Ca3TlRhO6 (R-3c)
functional: ML-r²SCAN
vibrational free energy at 200 K: 42.6 meV atom⁻¹

SrNbSn2 (Cmcm)
functional: ML-r²SCAN
lowest plasmon frequency: 13.5 eV

GaAl3 (R-3m)
functional: ML-r²SCAN
elastic modulus c11: 119 GPa

NdGaBiTe2RhO12 (P-1)
functional: ML-r2SCAN with spin–orbit coupling
spin-splitting energy ΔE (VB): 0.00 meV

V12Ga3As (Pmmm)
functional: ML-r²SCAN
calculated density: 6.86 g/cm^3

film of Co2FeAl(110) [Fm-3m] on yttrium dititanate (100) [Fd-3m]
functional: ML-r2SCAN+rVV10 with HSE06 band edges
remark: this method failed a lab check
p-type barrier height: 3.42 eV

SrAl4Cu2Te4Pt (P2/m)
functional: ML-r2SCAN+rVV10
theoretical minimum κL: 0.541 W m-1 K-1

GdNiGe3 (Cmmm)
functional: ML-r²SCAN
lightness in the CIE L*a*b* color space: 77.8

VLiCdSiSe4 (I-4)
functional: ML-r²SCAN
band center of the strongest IR absorption: 369 cm-1

Y2NiSi3 (Fmmm)
functional: ML-r²SCAN
reflectivity at 633 nm: 49.1 %

NdNbO4 (neodymium niobate) (P2_1/c)
functional: ML-r²SCAN
elastic modulus c12: 99 GPa

Ba3Zn6Ir2Se3O12 (I-4)
functional: ML-r²SCAN
DOS effective mass md* of the conduction band: 3.9 m₀

Ba2CaNb2CrSiTe8 (R3m)
functional: ML-r2SCAN+rVV10
Im ε_inter at ħω = 1.5 eV: 6.00

NbNiRh2 (R-3m)
functional: ML-r²SCAN
magnetic moment per atom: 0.079 μB/atom

lithium(110) [Im-3m]/SnF3(110) [Fm-3m] interface
functional: ML-r2SCAN+rVV10
shortest interfacial contact distance: 1.77 Å

GeS2 (germanium disulfide) (I-42d), hydrogen interstitial (H_i)
functional: ML-r2SCAN, against HSE06's band edges
deepest defect level measured from the nearest band edge: 1.50 eV